Estimates for ideal, clean interfaces

rhombohedral Bi4Se3(0001)/trigonal Ge2Sb2Te5(0001) junction; ML-r2SCAN+rVV10 (remark: this method failed a lab check: work of separation); W_sep: 0.39 J/m2
tetragonal Ba2Nb5O9(001)/tetragonal KInTe2(110) junction; ML-r2SCAN+rVV10 (remark: this method failed a lab check: work of separation); W_sep: 0.76 J/m2
cubic AuZn(100)/cubic Y2Ti2O7(100) junction; ML-r2SCAN+rVV10 (remark: this method failed a lab check: work of separation); W_sep: 1.22 J/m2
tetragonal CaMoO4(001)/tetragonal ZnGeP2(100) junction; ML-r2SCAN+rVV10; W_sep: 0.61 J/m2